Surrogate-model predictions

bulk 2H-WS2, Mg_W-Nb_W pair
functional: ML-estimated HSE06
remark: shallow levels aren't counted
transition level above valence band (-2/-3): 1.34 eV

Si-I, Si at an interstitial site next to C at an interstitial site
functional: ML-estimated HSE06
charge-neutral pair binding energy: 3.27 eV

4H-SiC, Sc on Si's site next to Sn on C's site
functional: ML-estimated HSE06
remark: shallow levels aren't counted
ε(0/-1) referenced to the valence band edge: 1.55 eV

cuprite Cu2O, Si on O's site next to interstitial H
functional: estimated HSE06
remark: shallow levels aren't counted
charge transition level (0/-1) below the conduction band minimum: 0.61 eV

anatase TiO2, nearest-neighbour pair of a single Zr atom replacing Ti and Mg at a site normally held by Ti
functional: ML-HSE06
remark: shallow levels aren't counted
energy of the +2/+1 transition above the valence band top: 0.54 eV

zinc-blende SiGe (F-43m), one Cr atom in an interstitial position in the first coordination shell of one Sn atom in place of a host Ge atom, an ordered alloy
functional: estimated HSE06
remark: shallow levels aren't counted
transition level below conduction band (+2/+1): 0.99 eV

α-Al2O3, Be interstitial next to Li occupying one Al site
functional: ML-HSE06
binding energy at E_F = mid-gap: 2.81 eV

InP (F-43m), Hf migration by the interstitial mechanism, zinc-blende, charge 0
functional: surrogate r2SCAN
migration energy: 1.29 eV

wurtzite ZnO (P63mc), complex of Sr in place of one Zn atom and a Mn interstitial
functional: surrogate HSE06
neutral-state association energy: 0.06 eV

baddeleyite (ZrO2), nearest-neighbour pair of the Cu-on-Zr substitution and a single Mg atom replacing Zr
functional: ML-predicted HSE06
remark: shallow levels aren't counted
transition level for -4/-5 relative to the VBM: 3.52 eV

HfO2 (Pca21), nearest-neighbor pair of interstitial O and an extra, interstitial Cu atom
functional: surrogate HSE06
binding energy (positive if they attract) (Cu_i(+2) + O_i(0) → Cu_i–O_i(+2)): 0.21 eV

zinc-blende BAs, interstitial Nb atom, q = +2
functional: ML-HSE06
migration barrier: 2.85 eV

orthorhombic Si2N2O, In on the Si sublattice and Ti on the Si sublattice side by side
functional: ML-HSE06
energy lowering upon pairing, In_Si(0) + Ti_Si(0) → In_Si–Ti_Si(0): 0.28 eV

BeO (P63mc), mobile interstitial As in charge state -1, wurtzite
functional: estimated HSE06
diffusion barrier: 1.27 eV

InGaZnO4, Fe interstitial carrying total charge +4, ordered crystalline
functional: surrogate r2SCAN
migration barrier: 1.43 eV

rock-salt MgO, nearest-neighbor pair of substitutional Y on the Mg sublattice and Cd replacing a Mg atom
functional: ML-predicted HSE06
reaction energy gain for Cd_Mg(-1) + Y_Mg(0) → Cd_Mg–Y_Mg(-1): 0.64 eV

ZnTe (F-43m), calcium on the zinc site paired with a vacancy on the zinc site
functional: ML-HSE06
Fermi-level-dependent binding energy at mid-gap: 0.2 eV

wurtzite AlN, substitutional Mn on the Al sublattice beside Cl at a N site
functional: ML-estimated HSE06
remark: shallow levels aren't counted
ε(+3/+2) − E_V: 0.03 eV

TaC (Fm-3m), gallium migration by the vacancy mechanism, rock-salt, on C's site, paired with a vacancy of C
functional: ML-r2SCAN
hopping barrier for long-range diffusion: 4.41 eV

wurtzite GaN (P63mc), nearest-neighbour configuration of As occupying one Ga site and a single B atom replacing Ga
functional: ML-HSE06
fixed-charge binding energy (q = 0): 0.49 eV

zinc-blende GaSb, Mn atom at an interstitial site carrying total charge 0
functional: ML-predicted r2SCAN
migration enthalpy: 0.35 eV

rutile GeO2 (P42/mnm), nearest-neighbor pair of a Zr_Ge substitution and Sb in place of one Ge atom
functional: ML-estimated HSE06
binding energy (positive if they attract) (between neutral defects): 0.05 eV

zircon-type ZrSiO4, nearest-neighbor pair of the zirconium vacancy and oxygen on the silicon site
functional: surrogate HSE06
binding energy at E_F = the valence band's top: 0.28 eV

TiN, Al(N) diffusing via V(N), rock-salt
functional: estimated r2SCAN
rate-limiting migration barrier: 4.07 eV